Estimates, from a fitted model

Columns: ML-estimated elastic constant C11 [GPa]; ML-estimated volume modulus [GPa]; ML-estimated Debye temperature [K]; ML-estimated ΔH_f [eV/atom]; ML-estimated hardness [gigapascals]
GaSn₃ (Fm3̄m, no. 225), 65 52 184 -0.06 0.78
TeS2, 23 16.3 177 0.00 0.96
Ge₆Ru₄Sm, 270 160 364 -0.48 8.1
RbSbO₃, 150 68 340 -1.84 1.96
Ga₂₃Fe₂₃Pt₅₄ (Fm3̄m, no. 225), 230 212 250 -0.48 3.41
Cr₂Ba₂O₅, 180 113 386 -2.70 7.4
Ta0.7W0.3, 330 227 285 -0.06 4.12
Ta₀.₉Sr₀.₁O₂, 280 165 400 -2.98 12.4
Cs₄LiGe₂Cl₁₃, 17 11.5 148 -1.73 1.01
LuRe₃O₁₂, 67 35.2 232 -2.02 3.88
Rb₀.₉₂K₀.₀₈F, 55 27.9 229 -2.88 0.377
RbIr₀.₈₅Pd₀.₁₅, 54 27.9 126 0.18 1.41
NbCr, 340 201 399 0.00 5.9
Cu2.9492Al0.7725Mn0.1363Be0.142, 170 133 359 -0.13 5.1
Rb₂AgBiBr₆ (Fm3̄m, no. 225), 41 23.5 138 -1.22 0.65
BaCo₃, 110 61 195 0.09 2.85
ordered Sr₀.₂₅Ca₀.₇₅O, 210 107 558 -3.23 5.9
TbCo₂B₂Si, 320 169 521 -0.62 12.1
CsMgF₃, 80 44.4 324 -3.56 2.14
YbGe₃, 130 75 292 -0.45 2.89
Mg₂Sb, 76 39.2 261 -0.38 1.46
Mg₃Ir₂Si₃O₁₂ (Ia3̄d, no. 230), 290 171 555 -2.54 14.2
Pr₂Bi, 90 54 182 -0.86 1.93
CoCrO₂, 270 175 512 -1.76 8.9
TmLu2Sn2PO11, 280 171 437 -3.05 9.9
PbMg₀.₁₆Ta₀.₈₄O₃, 180 110 315 -2.39 5.4
AlCd (Pm-3m), 90 63 234 0.04 0.78
Co₀.₉₃Zn₀.₀₇O, 260 176 495 -1.31 6.2
MgZnRuF₈, 110 57 374 -2.63 4.99
MoCV, 470 274 591 -0.34 10.9
Mn₀.₆₃Ir₀.₃₇, 250 167 364 -0.30 5.7
AlSe, 100 30.1 243 -0.98 1.82